Surrogate-model predictions

Task: estimate the surrogate r2SCAN+rVV10 result for CaIr2P2(0001) on top of KPrO2(0001).
Answer: work of separation 0.72 J/m²

Task: estimate the surrogate r2SCAN+rVV10 result for Zr(0001) on top of NaF(100) (remark: this method failed a lab check: work of separation).
Answer: work of separation 0.55 J/m²

Q: What does surrogate r2SCAN+rVV10 give for HfB2(0001) on top of LaInO3(100) (remark: this method failed a lab check: work of separation)?
A: The work of separation is 3.78 J/m².

Q: What does surrogate r2SCAN+rVV10 give for Pm-3m YPd3(110) on Pnma SrSnO3(001) (remark: this method failed a lab check: work of separation)?
A: The work of separation is 2.4 J/m².

Q: What does surrogate r2SCAN+rVV10 give for Ti(0001) on top of LuRh2(110)?
A: The work of separation is 5.11 J/m².

Q: What does surrogate r2SCAN+rVV10 give for Pd(100) on top of PtSe2(0001)?
A: The work of separation is 1.81 J/m².

Task: estimate the surrogate r2SCAN+rVV10 result for Be(0001)/LiTaO3(11−20) (remark: this method failed a lab check: a work of adhesion's change between two substrates).
Answer: work of separation 1.28 J/m²

Task: estimate the surrogate r2SCAN+rVV10 result for P63/mmc Be(10-10) on I4/mcm TiSb2(110).
Answer: work of separation 2.11 J/m²

Task: estimate the surrogate r2SCAN+rVV10 result for Ti3InN(111) on top of Ti3AlC(110).
Answer: work of separation 3.69 J/m²

Task: estimate the surrogate r2SCAN+rVV10 result for P42/mnm MnO2(100) on I-42m Cu2HgSiTe4(001).
Answer: work of separation 0.74 J/m²

Q: What does surrogate r2SCAN+rVV10 give for ZrGe2(001) on top of Sc2S3(001) (remark: this method failed a lab check: work of separation)?
A: The work of separation is 0.85 J/m².

Task: estimate the surrogate r2SCAN+rVV10 result for Ir(111)/HfC(110) (remark: this method has passed no lab check, and failed one on pairs that react).
Answer: work of separation 4.98 J/m²